Machine-learning estimates, not calculations

ML-r2SCAN+rVV10 predicts that tungsten(100) [Im-3m] on Ca3SnO(100) [Pm-3m] (remark: this method failed a lab check: work of separation) has a work of separation of 1.45 J/m2.